Estimates for ideal, clean interfaces

crystal	method	remark	result
Sc₂Te₃ (001) (Fddd)/Te₃SeO₈ (001) (P1̄)	surrogate r2SCAN+rVV10	-	work of separation (WoS) 0.49 J/m2
Ti₃InN (111) (Pm3̄m)/Cu₃Al (100) (Pmmn)	surrogate r2SCAN+rVV10	-	work of separation (WoS) 3.25 J/m2
Cmcm HfSi2(010) on I-42d AgInSe2(101)	surrogate r2SCAN+rVV10	this method failed a lab check: work of separation	work of separation (WoS) 1.83 J/m2
LaAlO₃ (101̄4) (R3̄c)/PbSe (110) (Fm3̄m)	surrogate r2SCAN+rVV10	-	work of separation (WoS) 0.69 J/m2
Ti₂AlC (0001) (P6₃/mmc)/Pd₅B₂ (100) (C2/c)	surrogate r2SCAN+rVV10	-	work of separation (WoS) 4.49 J/m2
NaErS₂ (101̄4) (R3̄m)/CoAsS (010) (Pca2₁)	surrogate r2SCAN+rVV10	-	work of separation (WoS) 0.78 J/m2
Pb(001) on Ga-ended Ti2GaC(0001) (211 MAX structure)	surrogate r2SCAN+rVV10	this method has passed no lab check, and failed one on pairs that react	interfacial cleavage energy 1.24 J/m2
interface between Rh (001) and Hf-terminated HfB₂ (0001) (aluminium diboride structure)	surrogate r2SCAN+rVV10	this method has passed no lab check, and failed one on pairs that react	interfacial cleavage energy 6.61 J/m2
WB₂ (0001) (P6₃/mmc)/BiI₃ (0001) (R3̄)	surrogate r2SCAN+rVV10	this method failed a lab check: work of separation	work of separation (WoS) 0.98 J/m2
RuP₂ (010) (Pnnm)/BaI₂ (001) (Pnma)	surrogate r2SCAN+rVV10	-	work of separation (WoS) 0.5 J/m2
Fm-3m HoS(100) on I-4 ZnAl2Te4(100)	surrogate r2SCAN+rVV10	this method failed a lab check: work of separation	work of separation (WoS) 0.46 J/m2
Fm-3m TaC(100) on P63/mmc Ru(10-10)	surrogate r2SCAN+rVV10	-	work of separation (WoS) 3.53 J/m2
SrO₂ (001) (I4/mmm)/C (110) (Fd3̄m)	surrogate r2SCAN+rVV10	-	work of separation (WoS) 0.52 J/m2
InSb (110) (F4̄3m)/ScVO₄ (101) (I4₁/amd)	surrogate r2SCAN+rVV10	-	work of separation (WoS) 0.45 J/m2
Ta₃AlC₂ (0001) (P6₃/mmc)/InTaO₄ (110) (P2/c)	surrogate r2SCAN+rVV10	this method failed a lab check: work of separation	work of separation (WoS) 2.67 J/m2
Im-3m Nb(110) on Fm-3m LiI(111)	surrogate r2SCAN+rVV10	this method failed a lab check: work of separation	work of separation (WoS) 0.59 J/m2